Q: What does ML-r2SCAN give for K₂LaIO₆ (Fm3̄m) (temp. 300 K)?
A: The lattice contribution to thermal conductivity in the isotopically pure limit is 3.5 W/m-K.

Task: estimate the ML-r2SCAN result for NaTlMo₂O₈ (I4̄) (temperature: 300).
Answer: mean κ_lat at 300 K with no phonon–isotope scattering (r2SCAN phonon BTE) 1.52 W/m-K

Q: What does ML-r2SCAN+rVV10 give for CuSiSe (P21/c)?
A: The mean κ_lat at 300 K with no phonon–isotope scattering (r2SCAN phonon BTE) is 3.17 W/m-K.

Q: What does ML-r2SCAN give for CsNaSi2Sb2 (P1) (temperature: 300)?
A: The mean κ_lat at 300 K with no phonon–isotope scattering (r2SCAN phonon BTE) is 0.40 W/m-K.

Task: estimate the ML-r2SCAN result for K₃Y₂ScS₆ (C2/m) (temp. 300 K).
Answer: lattice contribution to thermal conductivity in the isotopically pure limit 3.7 W/m-K

Q: What does ML-r2SCAN give for LiGaO₂ (R3̄c) (temp. 300 K)?
A: The lattice contribution to thermal conductivity in the isotopically pure limit is 11.2 W/m-K.

Q: What does ML-r2SCAN give for Li₂SiSeS₂ (Cmc2₁) (temp. 300 K)?
A: The lattice contribution to thermal conductivity in the isotopically pure limit is 6.1 W/m-K.

Task: estimate the ML-r2SCAN result for Zr₃GeO₈ (P4̄3m).
Answer: mean κ_lat at 300 K with no phonon–isotope scattering (r2SCAN phonon BTE) 7.8 W/m-K

Q: What does ML-r2SCAN+rVV10 give for CsKGa₂Se₄ (R3m) (temperature: 300)?
A: The mean κ_lat at 300 K with no phonon–isotope scattering (r2SCAN phonon BTE) is 0.62 W/m-K.

Task: estimate the ML-r2SCAN+U result for LaMo₂O₆ (C2/m) (temp. 300 K).
Answer: lattice contribution to thermal conductivity in the isotopically pure limit 5.2 W/m-K

Q: What does ML-r2SCAN+rVV10 give for ErCuS₂ (Pnma)?
A: The mean κ_lat at 300 K with no phonon–isotope scattering (r2SCAN phonon BTE) is 2.09 W/m-K.

Q: What does ML-r2SCAN give for K₁₅Ba₂Si₂₈Ni₆As₃ (P6̄)?
A: The mean κ_lat at 300 K with no phonon–isotope scattering (r2SCAN phonon BTE) is 0.99 W/m-K.

Q: What does ML-r2SCAN give for SrCa₂Mg₇Be₈Te₁₈ (P1) (temp. 300 K)?
A: The lattice contribution to thermal conductivity in the isotopically pure limit is 2.22 W/m-K.

Q: What does ML-r2SCAN+U give for Sb₁₂CrO₂₀ (I222) (temp. 300 K)?
A: The lattice contribution to thermal conductivity in the isotopically pure limit is 0.87 W/m-K.

Q: What does ML-r2SCAN+rVV10 give for K₃Ca₂ZnBiSb₄ (P2₁/m) (temp. 300 K)?
A: The lattice contribution to thermal conductivity in the isotopically pure limit is 0.91 W/m-K.

Task: estimate the ML-r2SCAN+U result for Ni₂MnSnO₆ (R3) (temp. 300 K).
Answer: lattice contribution to thermal conductivity in the isotopically pure limit 16.7 W/m-K

Task: estimate the ML-r2SCAN result for Sr₃Pr₂Dy₄O₁₂ (P4₁2₁2).
Answer: mean κ_lat at 300 K with no phonon–isotope scattering (r2SCAN phonon BTE) 2.48 W/m-K

Task: estimate the ML-r2SCAN+rVV10 result for GaAlS₃ (Cmc2₁) (temp. 300 K).
Answer: lattice contribution to thermal conductivity in the isotopically pure limit 9.1 W/m-K

Q: What does ML-r2SCAN give for C₁₈H₁₈O₄ (P1̄) (temperature: 300)?
A: The mean κ_lat at 300 K with no phonon–isotope scattering (r2SCAN phonon BTE) is 1.71 W/m-K.

Task: estimate the ML-r2SCAN+U result for Fe₄NiO₅ (C2/m) (temp. 300 K).
Answer: lattice contribution to thermal conductivity in the isotopically pure limit 9.6 W/m-K

Task: estimate the ML-r2SCAN result for TiWO₅ (Cc) (temp. 300 K).
Answer: lattice contribution to thermal conductivity in the isotopically pure limit 4.1 W/m-K

Task: estimate the ML-r2SCAN+rVV10 result for CsK(SH)2 (Pm) (at 300 K).
Answer: lattice contribution to thermal conductivity in the isotopically pure limit 0.71 W/m-K

Task: estimate the ML-r2SCAN+rVV10 result for Ge₈Se₇Te (P4₂/nnm).
Answer: mean κ_lat at 300 K with no phonon–isotope scattering (r2SCAN phonon BTE) 3.23 W/m-K

Q: What does ML-r2SCAN give for Gd₂MoO₆ (C2/c)?
A: The mean κ_lat at 300 K with no phonon–isotope scattering (r2SCAN phonon BTE) is 2.65 W/m-K.